Estimates from a network trained on simulations for real and hypothetical materials (not calculations).

La<sub>2</sub>Ni<sub>4</sub>AgP<sub>3</sub> in P-4m2, no. 115 was studied in ML-DFT-r2SCAN, where its elastic modulus c<sub>33</sub> equals 188 GPa.
KNiF<sub>5</sub> in P2<sub>1</sub>/c, no. 14 was studied in ML-DFT-r2SCAN, where its elastic modulus c<sub>33</sub> equals 57 GPa.
Within ML-DFT-r2SCAN, Zr<sub>2</sub>Zn<sub>2</sub>Ga in P2<sub>1</sub>, no. 4 is found to have an elastic modulus c<sub>33</sub> of 197 GPa.
Within ML-DFT-r2SCAN, CoH<sub>2</sub> in I4/mmm, no. 139 is found to have an elastic modulus c<sub>33</sub> of 237 GPa.
Within ML-r2SCAN+U, TaP<sub>2</sub>O<sub>7</sub> in P-1, no. 2 is found to have an elastic modulus c<sub>33</sub> of 77 GPa.
Within ML-r2SCAN+rVV10 and r2SCAN, HoInSeS in P-6m2, no. 187 is found to have an elastic modulus c<sub>33</sub> of 84 GPa.
Zr<sub>20</sub>InH<sub>12</sub>S<sub>3</sub>N<sub>4</sub> in I4/mmm, no. 139 was studied in ML-r2SCAN+rVV10, where its elastic modulus c<sub>33</sub> equals 205 GPa.
ScRu<sub>2</sub>RhC in P4/mmm, no. 123 was studied in ML-DFT-r2SCAN, where its elastic modulus c<sub>33</sub> equals 474 GPa.
Within ML-DFT-r2SCAN, ZrCo3Si2 in P6/mmm is found to have an elastic modulus c<sub>33</sub> of 429 GPa.
Within ML-r2SCAN+rVV10, Ba<sub>10</sub>H<sub>12</sub>CdN<sub>4</sub>O<sub>4</sub> in P-1, no. 2 is found to have an elastic modulus c<sub>33</sub> of 67 GPa.
Zr5AuBi3 in P63/mcm was studied in ML-DFT-r2SCAN, where its elastic modulus c<sub>33</sub> equals 205 GPa.
Within ML-DFT-r2SCAN, Ni6AlSb in P4/mmm is found to have an elastic modulus c<sub>33</sub> of 283 GPa.
LaY<sub>2</sub>VSi<sub>3</sub>Au<sub>3</sub> in Cmcm, no. 63 was studied in ML-DFT-r2SCAN, where its elastic modulus c<sub>33</sub> equals 175 GPa.
Within ML-DFT-r2SCAN, Nb2CoP3Ir9 in P-1 is found to have an elastic modulus c<sub>33</sub> of 455 GPa.
Within ML-r2SCAN+rVV10, C8H16P2O6Zn in P21/c is found to have an elastic modulus c<sub>33</sub> of 30 GPa.
Within ML-DFT-r2SCAN, NiB2O(OH)6 in P42/n is found to have an elastic modulus c<sub>33</sub> of 136 GPa.
Na2PrYP2O8F2 in C2/m was studied in ML-DFT-r2SCAN, where its elastic modulus c<sub>33</sub> equals 169 GPa.
Ca5Al2Sn in I4/mcm was studied in ML-DFT-r2SCAN, where its elastic modulus c<sub>33</sub> equals 43 GPa.
Ti<sub>2</sub>TaPd<sub>3</sub> in Cmmm, no. 65 was studied in ML-DFT-r2SCAN, where its elastic modulus c<sub>33</sub> equals 265 GPa.
Within ML-DFT-r2SCAN, Zn<sub>8</sub>Ru in I4/mmm, no. 139 is found to have an elastic modulus c<sub>33</sub> of 150 GPa.
Within ML-DFT-r2SCAN, Y<sub>2</sub>MnRh<sub>3</sub>Ge<sub>4</sub> in P-4m2, no. 115 is found to have an elastic modulus c<sub>33</sub> of 190 GPa.
Within ML-DFT-r2SCAN, ScV<sub>4</sub>Ru<sub>5</sub> in P4/mmm, no. 123 is found to have an elastic modulus c<sub>33</sub> of 343 GPa.
Within ML-r2SCAN+U, CaFe<sub>2</sub>O<sub>3</sub> in Pmmn, no. 59 is found to have an elastic modulus c<sub>33</sub> of 157 GPa.
Within ML-DFT-r2SCAN, SmMgGe in I4/mmm, no. 139 is found to have an elastic modulus c<sub>33</sub> of 150 GPa.